Machine-learning estimates, not calculations

We ran ML-estimated r²SCAN+rVV10 on chalcopyrite CuInTe2(110) on an orthorhombic Rh2S3(010) substrate and found that its interface separation energy is 1.13 J/m². We ran ML-estimated r²SCAN+rVV10 on orthorhombic FeAl6(111) on a 1T-PtTe2(0001) substrate and found that its interface separation energy is 0.88 J/m². We ran ML-estimated r²SCAN+rVV10 on tetragonal FePt(101) on an orthorhombic ZrTe5(010) substrate and found that its interface separation energy is 0.95 J/m². We ran ML-estimated r²SCAN+rVV10 on Pm-3n W(100) on Fm-3m SrSe(100) (remark: this method failed a lab check: work of separation) and found that its interface separation energy is 1.28 J/m². We ran ML-estimated r²SCAN+rVV10 on Rh(111) on VB(101) (CrB structure) (remark: this method has passed no lab check, and failed one on pairs that react) and found that its work of interfacial separation per unit area is 4.78 J/m². We ran ML-estimated r²SCAN+rVV10 on orthorhombic Zr3AlN(021) on a CsCl-type TbZn(110) substrate and found that its interface separation energy is 2.66 J/m². When fcc Pt(110) on a hexagonal LiPd(10-10) substrate is calculated with ML-estimated r²SCAN+rVV10, the interface separation energy is 3.92 J/m². We ran ML-estimated r²SCAN+rVV10 on marcasite-type CuSe2(001) on a trigonal HfS2(0001) substrate (remark: this method failed a lab check: work of separation) and found that its interface separation energy is 0.26 J/m².